cubic Zr3ZnN (space group Pm-3m) by ML-DFT-HSE06 → estimated band gap 0.00 eV
rhombohedral Sc18Ta2Ni6Sn3Ru6 (space group R3m) by ML-DFT-r2SCAN (remark: without LO-TO splitting) → top optical phonon 302 cm-1
YbMg2Sb2 (space group P-3m1) by ML-PBEsol + spin-orbit coupling → phonon-limited resistivity at 300 K 40.4 μΩ cm
C2H3Cd2N3O5S (space group C2/c) by ML-r2SCAN+rVV10 → hole mass 6.7 m_e
triclinic ordered Ge0.1875Si0.8125(101) slab (space group P1) by ML-DFT-r2SCAN → surface energy 1.53 J/m2
Os(0001) coating on BaO-ended BaZrO3(001) (cubic perovskite type) by ML-r2SCAN+rVV10 with HSE06 band edges → electron barrier 2.42 eV
tetragonal ZrTa (space group P4/nmm) by ML-DFT-r2SCAN → plasma frequency 5.50 eV
rhombohedral Au2SCd (space group R-3m) by ML-r2SCAN+rVV10 → bulk modulus 82 GPa
monolayer PtSe2 on PdTe2 by ML-r2SCAN+rVV10 with HSE06 band edges (remark: this method failed a lab check) → electron barrier 0.75 eV
orthorhombic Zr5B6(010) slab (space group Cmmm) by ML-BEEF-vdW, on RPBE's structures → adsorption energy of H by BEEF-vdW -0.77 eV
cubic Ti2C(111) on trigonal CaMg2Sb2(0001) by ML-r2SCAN+rVV10 with HSE06 band edges (remark: this method failed a lab check) → electron barrier 0.23 eV
amorphous Si56Co44 oxynitride with 92% N by ML-r2SCAN+rVV10 (remark: a learned potential made the glass) → formation energy -0.88 eV/atom
6H-SiC(000-1)/LaCu2 interface by ML-r2SCAN with HSE06 band edges (remark: this method failed a lab check) → electron barrier 1.99 eV
tetragonal TiMo2Au (space group P4_2/mmc) by ML-DFT-r2SCAN → plasma frequency 3.30 eV
Cs3GdMnHgTe3Se2 (space group P-1) by ML-r2SCAN+rVV10 → bulk modulus 20.4 GPa
tetragonal KTaO3 (potassium metatantalate) (space group P4/mbm), (100) surface plane, from the bulk band edges by ML-DFT-r2SCAN → ionization energy 5.22 eV